In place of calculations or measurements, all entries below give a machine-learned model's estimate of what the named method would yield. Some random noise has been added.

For Ag(111) on RuO2(110) with S impurities at 9.4e14 cm⁻² between them (remark: this method has passed no lab check, and failed one on pairs that react), the interfacial work of separation expected from ML-r²SCAN+rVV10 is about 1.1 J/m2.
Within the ML-HSE approximation, the binding energy Eb (neutral pair from neutral constituents, positive means attraction) for C on O's site next to interstitial N in hexagonal La2O3 (P-3m1) takes the value 4.6 eV.
The Eb (neutral defects, energy cost of separating the pair) for Ca on Si's site next to interstitial Ru in zinc-blende SiGe (F-43m, an ordered alloy), according to ML-HSE, is 2.43 eV.
Using ML-HSE, we find that the binding energy of the complex for neutral pair from neutral constituents (energy cost of separating the pair) for Sr on Zr's site next to interstitial vanadium in monoclinic ZrO2 (P21/c) is 5.9 eV.
What does ML-r²SCAN give for the energy of segregation (dopant at the optimal interface site minus dopant in the semiconductor) of interstitial Fe at the junction of Mo3Si and Si(110) (remark: an idealized interface)? about -3.2 eV.
The ML-r²SCAN result for the bulk-to-interface segregation energy of one Cu atom in an interstitial position at the interface between Ni3Si and Ge(100) (remark: an idealized interface) is -2.3 eV.
Here the full dissociation energy (cost of separating the cluster into a vacancy and individual dopants, all neutral) for a cluster of two Se and one S substituted next to a vacancy in diamond cubic silicon (Fd3̄m) is given by ML-HSE as 7.83 eV.
The ML-r²SCAN+rVV10 functional places the separation energy per unit area (after relaxation, impurity kept on the side that minimizes the energy) for the interface between Fe(110) and Pt-terminated PtCoO2(0001) containing 1/2 ML of B (remark: this method has passed no lab check, and failed one on pairs that react) at 5.3 J/m2.
[ML-r²SCAN] The relaxed work of separation (impurity left on the energetically preferred surface) for the Sc(0001)/TaN-terminated Ta2N(11-21) junction incorporating 0.55 ML of F (remark: not checked against measurements) is about 2.52 J/m2.
The ML-HSE number for the stepwise interstitial binding energy of the complex formed when Zn at an interstitial site joins a cluster of three C substituted next to a vacancy in Ge (germanium) (remark: all defects neutral) is 5.0 eV.
ML-r²SCAN puts the solute segregation energy (energy with the dopant at its preferred interface site less that with it in the semiconductor) for the In_Si substitutional defect at the interface between VN and Si(110) (remark: an idealized interface) at -0.9 eV.
The value we adopt for the ML-HSE association energy (positive means attraction) for neutral pair from neutral constituents of the Bi-Li pair (Bi_Ti–Liᵢ) in rutile TiO₂ (P4₂/mnm) is 0.8 eV.
For a substitutional Bi atom neighboring a substitutional C atom in Ge, the binding energy (positive if they attract) (between neutral defects) at the ML-HSE level of theory is 0.46 eV.
Going by ML-r²SCAN, the segregation energy per atom (most stable interface position minus a position inside the semiconductor) for Bi at a site normally held by Si at the interface that Si(111) forms with HfH2 (relaxed from COD 2310961) (remark: an idealized interface) should be -1.1 eV.
For interstitial C at the Si(110) face beneath a layer of YRh5 (remark: an idealized interface), the energy of segregation (dopant at the optimal interface site minus dopant in the semiconductor) at the ML-r²SCAN level of theory is about -2.4 eV.
